Predictions of a model fitted to DFT for known or invented materials (not calculations)

amorphous Nb40Hf30Si15Y15 oxide / ML-r2SCAN+rVV10 (remark: a learned potential made the glass) / Young's modulus: 95 GPa
film of cubic NaCl (100) on K2NiF4-type Ba2ZrS4 (001) / ML-r2SCAN+rVV10 with HSE06 band edges / valence offset (film less substrate): -2.60 eV